## Cr<sub>3</sub>B<sub>2</sub> (C2/m, #12)
ML-r²SCAN results
estimated band-gap energy: 0.00 eV

## RbB<sub>4</sub>CN<sub>3</sub> (Cm, #8)
ML-r2SCANh results
estimated band-gap energy: 2.25 eV

## Sr<sub>2</sub>YTaS<sub>6</sub> (Cc, #9)
ML-r²SCAN results
estimated band-gap energy: 1.41 eV

## PuLaReF6 (F-43m)
ML-r²SCAN results
estimated band-gap energy: 0.40 eV